Surrogate-model predictions

Compound  Symmetry  System  Functional  Remark  Result
SrTiO3  -  Zr interstitial in charge state +2, tetragonal  estimated r2SCAN  -  activation energy for migration 1.86 eV
α-quartz SiO2  -  Li on Si's site next to interstitial F  ML-predicted HSE06  -  fixed-charge binding energy (q = -4) -1.56 eV
zinc-blende GaSb  F-43m  Nb on the Ga sublattice and a single Y atom replacing Ga on neighbouring sites  estimated HSE06  -  neutral-state association energy 0.05 eV
α-Al2O3  -  nearest-neighbor pair of Li on the Al site and substitutional C on the Al sublattice  ML-predicted HSE06  shallow levels aren't counted  E(+1/0) − E_VBM 1.21 eV
HfO2  Pca21  migration of interstitial Cd, polar orthorhombic, charge +1  ML-r2SCAN  -  activation energy for migration 1.44 eV
wurtzite ZnO  -  In on Zn's site next to interstitial Cl  surrogate HSE06  -  association energy for In_Zn(+1) + Cl_i(+1) → In_Zn–Cl_i(+2) -0.57 eV
hexagonal La2O3  -  +1 state of the Cl_O-V_O pair  estimated HSE06  -  migration barrier 2.75 eV
alpha-CaF2  -  N on F's site next to interstitial Ni  surrogate HSE06  -  energy lowering upon pairing, N_F(-1) + Ni_i(+1) → N_F–Ni_i(0) 2.29 eV
cubic diamond (C)  -  one S atom in place of a host C atom in the first coordination shell of Sb occupying one C site  surrogate HSE06  shallow levels aren't counted  thermodynamic +1/0 level above the valence band 2.75 eV
CdTe  F-43m  Au in interstitial configuration in charge state -1, zinc-blende  ML-predicted r2SCAN  -  hopping barrier for long-range diffusion 0.8 eV
wurtzite GaN  -  complex of a Cr_i interstitial and an extra, interstitial gallium atom  ML-predicted HSE06  -  energy gain upon Cr_i(+2) + Ga_i(+3) → Cr_i–Ga_i(+5) -1.76 eV
zinc-blende GaP  -  Cd on the Ga sublattice in the first coordination shell of a single C atom replacing P  ML-predicted HSE06  shallow levels aren't counted  0/-1 ionization level above the VBM 0.02 eV
ZnTe  -  interstitial Ge atoms [0], zinc-blende  ML-r2SCAN  -  migration barrier 0.55 eV
hexagonal BN  -  C_N-Ti_B complex  ML-estimated HSE06  shallow levels aren't counted  E(+1/0) − E_VBM 0.52 eV
YOF  -  Ta interstitial, q = +1, rhombohedral  ML-estimated HSE06  -  migration barrier 1.66 eV
rhombohedral LaAlO3  R-3c  Ga_Al-Hf_La pair  ML-predicted HSE06  -  reaction energy gain for Ga_Al(0) + Hf_La(+1) → Ga_Al–Hf_La(+1) 0.11 eV
zinc-blende AlAs  -  extra C atom between lattice sites directly beside a single Zr atom replacing Al  estimated HSE06  shallow levels aren't counted  +1/0 level relative to the VBM 0.99 eV
bulk 2H-WSe2  -  interstitially diffusing Au in the +1 charge state  ML-HSE06  -  migration barrier 0.77 eV
cubic Sc2O3  Ia-3  1NN complex of a single Ti atom replacing Sc with the H_i defect  ML-HSE06  -  energy lowering upon pairing, Ti_Sc(+1) + H_i(-1) → Ti_Sc–H_i(0) 0.78 eV
bixbyite In2O3  -  +1 state of the interstitial Ru atom  ML-predicted HSE06  -  rate-limiting migration barrier 1.63 eV
monoclinic ZrO2  -  1NN complex of the C interstitial with Y occupying one Zr site  ML-estimated HSE06  -  fixed-charge binding energy (q = -3) -0.2 eV
HfZrO4  -  Fe interstitial in the +3 charge state, ordered ferroelectric  estimated r2SCAN  -  migration barrier 2.52 eV
3C-SiC  -  nearest-neighbour pair of the S-on-C substitution and N occupying one C site  estimated HSE06  shallow levels aren't counted  transition level for +3/+2 relative to the VBM 1.77 eV
InGaZnO4  P2/m  As_Ga-Zr_Zn complex, an ordered alloy  ML-HSE06  shallow levels aren't counted  transition level for +4/+2 relative to the VBM 2.04 eV